# ML estimates for possibly hypothetical materials (not first-principles results)

amorphous Te16Ge9S75 by ML-r2SCAN+rVV10 (remark: a learned potential made the glass) => formation energy 0.01 eV per atom
Fe0.57B0.34Si0.09 glass by ML-DFT-r2SCAN (remark: a learned potential made the glass) => formation energy -0.05 eV per atom
BNH glass (atomic ratio B:N:H = 75:10:15, 2.274 g/cc) by ML-r2SCAN+rVV10 (remark: a learned potential made the glass) => formation energy -0.02 eV per atom
Se0.79Te0.14Sb0.07 glass by ML-r2SCAN+rVV10 (remark: a learned potential made the glass) => formation energy 0.06 eV per atom
amorphous Si79K21 oxynitride with 11% N by ML-r2SCAN+rVV10 (remark: a learned potential made the glass) => formation energy -2.66 eV per atom
amorphous Co64Te36 oxide by ML-r2SCAN+rVV10 (remark: a learned potential made the glass) => formation energy -1.41 eV per atom
amorphous In19Sb25Te51Se5 by ML-r2SCAN+rVV10 (remark: a learned potential made the glass) => formation energy -0.16 eV per atom
silicon boron oxynitride glass (Si0.82B0.18O0.746N0.776) by ML-r2SCAN+rVV10 (remark: a learned potential made the glass) => formation energy -1.83 eV per atom